Compound, Space group, Case, Theory, Result
Ru3Mn, "Cmmm, #65", -, ML-r2SCAN, stiffness coefficient c13 158 GPa
boron trioxide (B2O3), "P21/m, #11", -, ML-r2SCAN, atomization energy per atom 6.70 eV atom⁻¹
Sr2RuCuIn4, "Amm2, #38", -, ML-r2SCAN, mean sound velocity vm 2.26 km/s
honeycomb layered Na3Co2SbO6, -, evaluated at temperature T = 300 K, ML-r²SCAN+U, coherences' conductivity κC as a percentage of total lattice thermal conductivity 4.7
HfCoTiZn, "F-43m, #216", -, ML-r2SCAN, imaginary dielectric function ε2 (interband only) at 1 eV 30.5
K3Mn2SbO6, C2/m, -, ML-r²SCAN shifted to the HSE06 gap, photon energy hν at the 10 per micron onset of direct absorption 5.16 eV
KNd2CuS4, Cmcm, -, ML-r2SCAN, maximum phonon gap width Δω_max 21 cm⁻¹
Be21S8, "I4/m, #87", -, ML-r2SCAN, vibrational free energy at 50 K 80.7 meV per atom
La6As3P2Te, "C2/m, #12", -, ML-r²SCAN+rVV10, AU 1.01
Ba3CaMg4Co4O16F4, C2/c, -, ML-r²SCAN+U, predicted volume deformation potential of the band gap aV 0.36 eV
CaGeWO6, "P-31c, #163", -, ML-r2SCAN, incompressibility K 104 GPa
Y14Co7BiIr7Rh, "R3m, #160", -, ML-r²SCAN+rVV10, net magnetization 0.002 μB per atom